| Compound | Space group | Functional | Formation energy [eV/atom] |
|---|---|---|---|
| Th7TiTe8Se8 | Pnma, #62 | ML-DFT (r2SCAN) | -1.68 |
| Ba4PbO5 | I4, #79 | ML-DFT (r2SCAN) | -2.49 |